Within ML-LDA, a (1 0 2)-oriented surface of ditungsten carbide in Pbcn is found to have a work function of 4.70 eV. In0.125Ga0.875P/AlP on AlP0.625Sb0.375(001) was studied in ML-HSE06 + spin-orbit coupling (remark: this method failed a lab check), where its hole barrier from the first layer into the second equals 0.55 eV. Within ML-r²SCAN, a neutral Sc vacancy in SrSc3Pt in Cmmm (Sc-rich limit) is found to have a formation energy of 1.43 eV. A (0 0 1)-oriented surface of CsRb2AgF6 in P21/c (from the bulk band edges) was studied in ML-r²SCAN, where its ionization energy equals 5.82 eV. A (0 0 1)-oriented surface of Sc6Ca2Co in I4/mmm was studied in ML-LDA, where its surface energy equals 0.71 J/m2. amorphous Hf0.8Pr0.2O1.9 on InGaAs2 was studied in ML-r2SCAN with hybrid band edges (remark: a learned potential made the glass; this method failed a lab check; 4f levels left out), where its electron barrier equals 2.86 eV. Within ML-r2SCAN+rVV10 with HSE06 band edges, a film of NiAl(110) on cubic perovskite-type KTaO3(110) is found to have an electron barrier of -0.42 eV. Within ML-r2SCAN+rVV10, amorphous Sb23Ge28Se49 (remark: a learned potential made the glass) is found to have a formation energy of -0.11 eV/atom. Ti2In in I4/mmm was studied in ML-r2SCAN, quasi-harmonic to first order, where its mean linear thermal expansion at 300 K by r2SCAN equals 10.0 10⁻⁶/K. A (0 0 1)-oriented surface of CdHg3S4 in I-42m (from the bulk band edges) was studied in ML-r2SCAN+rVV10, where its ionization energy equals 5.65 eV. Ba2GdMgSbO7 in P21/c was studied in ML-GGA-PBEsol, where its bulk modulus equals 126 GPa. LaAuI2 in C2/m was studied in ML-r2SCAN+rVV10, where its mean electron effective mass equals 1.03 m_e.